Surrogate-model predictions

At the ML-HSE06 level, Mn at an interstitial site next to an interstitial H atom in HfZrO4 (space group Pc) (an ordered alloy) (remark: shallow levels aren't counted) shows a position of the +5/+4 level above the VBM of 1.37 eV.
At the estimated HSE06 level, a complex of an As_O substitution and a Sn_Si substitution in α-quartz SiO2 (remark: shallow levels aren't counted) shows a +2/+1 thermodynamic level (from VBM) of 1.59 eV.
At the surrogate HSE06 level, a nearest-neighbor pair of a N_i interstitial and As replacing a C atom in 4H-SiC (remark: shallow levels aren't counted) shows a +2/+1 charge-state transition energy above the VBM of 0.8 eV.
At the ML-estimated HSE06 level, Zr on the Be sublattice adjacent to Ge substituting for Be in wurtzite BeO (space group P63mc) (remark: shallow levels aren't counted) shows a transition level for -3/-4 relative to the VBM of 9.31 eV.
At the estimated HSE06 level, Zn on Al's site next to interstitial F in rhombohedral LaAlO3 (remark: shallow levels aren't counted) shows a transition level for -1/-2 relative to the VBM of 1.22 eV.
According to ML-predicted HSE06, an extra, interstitial Li atom beside N in place of one O atom in monoclinic ZrO2 (remark: shallow levels aren't counted) has a location of ε(+6/+5) above the valence band edge of 0.91 eV.
According to ML-estimated HSE06, a F atom occupying an O site next to a Li_i interstitial in α-Al2O3 (remark: shallow levels aren't counted) has a thermodynamic charge transition level (+2/0) from the valence band of 6.6 eV.
According to estimated HSE06, Ag replacing a W atom paired with Se at a S site in 2H-WS2 (space group P63/mmc) (remark: shallow levels aren't counted) has a ε(-2/-3) referenced to the valence band edge of 1.45 eV.
At the estimated HSE06 level, a complex of Zr on the Ca sublattice and Zn occupying one Ca site at nearest-neighbour separation in fluorite CaF2 (remark: shallow levels aren't counted) shows a -1/-2 ionization level above the VBM of 8.58 eV.
At the surrogate HSE06 level, one O atom in place of a host In atom as a nearest neighbour of substitutional La on the In site in bixbyite In2O3 (remark: shallow levels aren't counted) shows a +2/+1 thermodynamic level (from VBM) of 0.78 eV.
At the ML-predicted HSE06 level, a nickel interstitial beside scandium replacing a magnesium atom in rock-salt MgO (remark: shallow levels aren't counted) shows a location of ε(+3/+2) above the valence band edge of 1.63 eV.
At the surrogate HSE06 level, C on P's site next to Cu on In's site in zinc-blende InP (space group F-43m) (remark: shallow levels aren't counted) shows a transition level above valence band (0/-1) of 0.24 eV.
According to ML-estimated HSE06, substitutional S on the O sublattice paired with a H atom at an interstitial site in Cu2O (space group Pn-3m) (remark: shallow levels aren't counted) has a thermodynamic charge transition level (0/-1) from the valence band of 1.44 eV.
At the estimated HSE06 level, S replacing a N atom beside Cd replacing a Si atom in sinoite (Si2N2O) (remark: shallow levels aren't counted) shows a transition level above valence band (0/-1) of 1.61 eV.
At the surrogate HSE06 level, Ca on Mo's site next to interstitial O in bulk 2H-MoS2 (remark: shallow levels aren't counted) shows a transition level above valence band (-1/-2) of 0.75 eV.
According to ML-estimated HSE06, the nearest-neighbour pair of Fe at a site normally held by Zn and one I atom in place of a host O atom in B4 ZnO (remark: shallow levels aren't counted) has a ε(+2/+1) above the valence band maximum of 1.07 eV.
According to ML-estimated HSE06, Ga substituting for Al directly beside an interstitial Co atom in wurtzite AlN (remark: shallow levels aren't counted) has a ε(0/-1) − E_V of 5.04 eV.
According to ML-estimated HSE06, a missing nitrogen atom next to a Mn_i interstitial in β-Si3N4 (remark: shallow levels aren't counted) has a +1/0 charge-state transition energy above the VBM of 2.35 eV.
At the surrogate HSE06 level, Cu occupying one Zr site directly beside a vacancy left by a missing O atom in zircon-type ZrSiO4 (remark: shallow levels aren't counted) shows a -1/-3 level, VBM-referenced of 4.56 eV.
According to ML-HSE06, the nearest-neighbour pair of one S atom in place of a host O atom and Ga substituting for O in α-quartz GeO2 (remark: shallow levels aren't counted) has a transition level above valence band (+4/+3) of 0.38 eV.
At the estimated HSE06 level, an extra Fe atom between lattice sites paired with the Mg-on-C substitution at nearest-neighbour distance in diamond (remark: shallow levels aren't counted) shows an energy of the +2/+1 transition above the valence band top of 0.57 eV.
According to estimated HSE06, the F_Te substitutional defect directly beside N on the Te sublattice in ZnTe (space group F-43m) (remark: shallow levels aren't counted) has a ε(0/-2) − E_V of 1.83 eV.
At the surrogate HSE06 level, substitutional Mn on the Si site as a nearest neighbour of Br on the Si sublattice in zinc-blende SiGe (an ordered alloy) (remark: shallow levels aren't counted) shows a 0/-1 charge-state transition energy above the VBM of 0.98 eV.
At the surrogate HSE06 level, a single P atom replacing Zn as a nearest neighbour of Ga occupying one S site in zinc-blende ZnS (space group F-43m) (remark: shallow levels aren't counted) shows a (+2/+1) level measured from the valence band maximum of 0.54 eV.